# Properties predicted by machine learning for possibly hypothetical materials (not calculations)

When ScIn3 on AlGaSb2(001) is calculated with ML-r2SCAN, the specific interface energy γ_i is 0.3 J m⁻².